ML estimates for known or invented materials (not first-principles results).

Q: What does ML-r2SCAN+rVV10 give for Cs₂HgTe₂ [Ibam, orthorhombic]?
A: The formation enthalpy is -0.9 eV/atom.